Estimates, from a fitted model

# ML-estimated thermal conductivity λ [W/(m K)]; ML-estimated bulk modulus K [GPa]; ML-estimated highest optical phonon frequency [cm-1]; ML-estimated formation enthalpy [eV/atom]
AgSbO2: 1.34, 41.8, 640, -1.0
zirconium titanium cobalt antimonide Zr0.88Ti0.12CoSb: 11.5, 133, 269, -0.77
zirconium ruthenium antimonide Zr3Ru3Sb4: 3.87, 143, 262, -0.68
hafnium nitride HfN2: 23.6, 314, 873, -1.3
Ge0.95Ti0.05O2: 13.1, 96, 945, -2.0
vanadium tantalum niobium sulfide V0.05Ta0.95Nb0.05S2 (P6_3/mmc): 5.7, 57, 422, -1.2
GaSe2Au: 1.34, 57, 246, -0.42
Cs2Sb3Te6Ag9Se4: 0.165, 25.2, 207, -0.31
beryllium aluminum chromium oxide BeAl1.98Cr0.02O4: 28.6, 243, 898, -3.4
lanthanum silver selenide LaAgSe2: 0.92, 56, 174, -1.5
potassium sodium bismuth bromide K2NaBiBr6: 0.385, 15.4, 188, -1.4
Ti0.2Mn0.8SiNi: 4.59, 158, 444, -0.53
tantalum zinc palladium sulfide Ta2Zn0.05Pd0.95S6: 12.4, 49.1, 429, -0.9
Cu0.88Ag0.1In0.5Ga0.5Te2: 2.57, 45.2, 207, -0.34
Nd3Eu9Ge2S20Se2: 1.05, 61, 373, -1.9
lanthanum tin phosphide LaSnP3: 2.04, 62, 366, -0.79